# Properties predicted by machine learning for known or invented materials (not first-principles results)

When amorphous indium lead zinc tin oxide (Pb/(In+Pb+Zn+Sn) = 0.09, Zn/(In+Pb+Zn+Sn) = 0.08, Sn/(In+Pb+Zn+Sn) = 0.07) is calculated with ML-r²SCAN+rVV10 (remark: a learned potential made the glass), the material density is 6.93 g/cc.

We ran ML-r²SCAN with HSE06 band edges on interstitial H in Th7ZrO16 (P-1) (in the growth that favours it most) (remark: further charges may be stable) and found that its E_form (EF at midgap) is 1.01 eV.

When a-In–Ge–Te (7 at.% In, 11 at.% Ge and 82 at.% Te) is calculated with ML-r²SCAN with HSE06's shift (remark: a learned potential made the glass; this method failed a lab check), the predicted Tauc bandgap Eg is 0.59 eV.

When the InSb–AlAsSb (Sb content 56.25%) heterointerface, pseudomorphic on InAs(001) is calculated with ML-HSE06 + SOC (remark: this method failed a lab check), the valence-band offset (InSb minus AlAs0.4375Sb0.5625) is 0.91 eV.

When the neutral boron vacancy in B6Cr4Pt (Cmmm, #65) (under boron-rich conditions) is calculated with ML-r²SCAN, the E_form is 0.73 eV.

When a PtAl2 contact on Cd2SeTe(001) is calculated with ML-r²SCAN, the interface energy is 0.75 J/m2.

We ran an ML model of a dielectric-dependent hybrid + SOC on the SrHf0.5Ti0.5O3–Ba0.5Ca0.5TiO3 heterointerface, pseudomorphic on AgNb0.75Sb0.25O3(001) (remark: this method failed a lab check) and found that its valence-band offset (SrHf0.5Ti0.5O3 minus Ba0.5Ca0.5TiO3) is -0.46 eV.

When As11Ga18La6O5P8 (C2/m, #12) is calculated with ML-r²SCAN+rVV10, the formation energy is -1.08 eV per atom.

We ran ML-r²SCAN on the (010) surface plane of Mo2N3W2 (Pmn2_1, #31) and found that its WF is 4.81 eV.

When ordered In0.25Ga0.75S (P6_3/mmc, #194) is calculated with ML-r²SCAN+rVV10, the predicted VBM–CBM gap is 1.80 eV.

We ran ML-r²SCAN with hybrid band edges on amorphous Ho0.9Ge0.1O1.55/SiGe (remark: a learned potential made the glass; this method failed a lab check; 4f levels left out) and found that its conduction-edge offset (barrier for electrons) is 1.91 eV.

We ran ML-r²SCAN with HSE06 band edges on ZrIr2 on GaAs(001) (remark: this method failed a lab check) and found that its electron injection barrier is 0.45 eV.

When Al4SeSn2 (R-3m, #166) is calculated with ML-r²SCAN+D4, the predicted VBM–CBM gap is 0.00 eV.

We ran ML-r²SCAN on PtY (Cmcm, #63) and found that its room-temperature resistivity is 14.4 μΩ cm.

We ran ML-HSE on B2CGe2O6 (P2_1/c, #14) and found that its formation energy is -1.75 eV per atom.

We ran ML-r²SCAN+rVV10 with HSE06 band edges on the Ir(100)/Li2O(111) contact (remark: this method failed a lab check) and found that its electron injection barrier is 4.47 eV.

We ran ML-HSE06 + SOC on the ZnO–Mg0.25Cd0.0625Zn0.6875O heterointerface, pseudomorphic on Al0.75Ga0.25N(0001) (remark: this method failed a lab check) and found that its valence-band offset (ZnO minus Mg0.25Cd0.0625Zn0.6875O) is 0.21 eV.

We ran ML-r²SCAN and r²SCAN+rVV10 on CdGa4As4S (I-4) and found that its optical dielectric constant is 10.5.

We ran ML-r²SCAN on CaYPd2O5 (R3m) and found that its predicted VBM–CBM gap is 0.00 eV.

We ran ML-HSE on amorphous tantalum lanthanum silicon oxide (La/(Ta+La+Si) = 0.26, Si/(Ta+La+Si) = 0.12) (remark: a learned potential made the glass) and found that its predicted energy gap including band tails is 4.93 eV.

When AgO4SiSrTl (R3c, #161) is calculated with ML-HSE, the predicted VBM–CBM gap is 3.46 eV.

We ran ML-r²SCAN on Hf2IrMn (Fm-3m) and found that its K0 is 209 GPa.

When TiN(001) on Nb2O5(110) (B-type pentoxide structure) is calculated with ML-r²SCAN+rVV10 with HSE06 band edges, the electron injection barrier is 0.55 eV.

We ran ML-r²SCAN on CuSe4Y2 (P2_1/m, #11) and found that its predicted VBM–CBM gap is 0.00 eV.